Surrogate-model predictions for possibly hypothetical materials (not simulated directly):

According to ML-r2SCAN, Sc2ZrIn2 [P-3m1] has a ρ(300 K) of 48 μΩ-cm.

At the ML-r2SCAN level, tetragonal Bi2 Eu1 [I4_1/amd, #141] shows a ρ(300 K) of 67 μΩ-cm.

According to ML-r2SCAN, monoclinic Ca2 Ga1 Sb3 [C2/m, #12] has a ρ(300 K) of 73 μΩ-cm.

According to ML-r2SCAN, Hf8Ti2ZnN11 [Cm] has a ρ(300 K) of 45 μΩ-cm.

According to ML-PBEsol, tetragonal Fe1 Ge1 Pd1 [P4/nmm, #129] has a ρ(300 K) of 29 μΩ-cm.

According to ML-r2SCAN, tetragonal Fe2 Ru1 Ti3 [P4/mmm, #123] has a ρ(300 K) of 9 μΩ-cm.

According to ML-r2SCAN, hexagonal Ag4 Bi4 Dy3 Mg8 Nd1 [P-6m2, #187] has a ρ(300 K) of 44 μΩ-cm.

At the ML-PBEsol level, rhombohedral Co4 Mg3 O1 [R-3m, #166] shows a ρ(300 K) of 33 μΩ-cm.